Machine-learning estimates, not calculations

zinc-blende InP, As at a P site paired with a N atom occupying a P site by ML-HSE06 → complex binding energy with E_F at mid-gap 0.05 eV
β-Si3N4, Si vacancy beside a B_Si substitution by ML-predicted HSE06 → energy gain upon B_Si(-1) + v_Si(-1) → B_Si–v_Si(-2) 0.19 eV
A-La2O3, Li replacing a La atom paired with a P atom occupying a La site by surrogate HSE06 → complex binding energy, Li_La(-2) + P_La(-3) → Li_La–P_La(-5) -0.4 eV
ZnTe (F-43m), nearest-neighbor pair of Se on the Te site and substitutional O on the Te sublattice by ML-HSE06 → binding energy of the complex formed via O_Te(0) + Se_Te(0) → O_Te–Se_Te(0) 0.1 eV
monoclinic HfO2 (P21/c), Cu interstitial beside Ti at a Hf site by ML-HSE06 → energy released by the reaction Ti_Hf(0) + Cu_i(+1) → Ti_Hf–Cu_i(+1) 0.41 eV
rutile SnO2, substitutional In on the Sn site and the Cd_Sn substitutional defect on neighbouring sites by estimated HSE06 → binding energy (Fermi level at mid-gap) -0.33 eV
diamond cubic Si (Fd-3m), Cr interstitial beside a Si vacancy by ML-HSE06 → binding energy with the Fermi level at the conduction band's bottom 2.68 eV
anatase TiO2, La_Ti-Ti_i pair by estimated HSE06 → binding energy of the neutral pair 2.96 eV
2H-WS2, Cu at an interstitial site with an interstitial Na atom as its nearest neighbour by ML-estimated HSE06 → energy gain upon Cu_i(0) + Na_i(+1) → Cu_i–Na_i(+1) 0.12 eV
hafnon (HfSiO4), Ba_Hf-Cu_Si pair by ML-predicted HSE06 → energy gain upon Ba_Hf(-1) + Cu_Si(0) → Ba_Hf–Cu_Si(-1) 1.06 eV
ceria (CeO2), Ta on the Ce sublattice next to the Sc_Ce substitutional defect by estimated HSE06 → pair binding energy for a Fermi level at mid-gap 0.46 eV
wurtzite GaN, Sr substituting for Ga beside Cl in place of one N atom by estimated HSE06 → neutral-state association energy 3.52 eV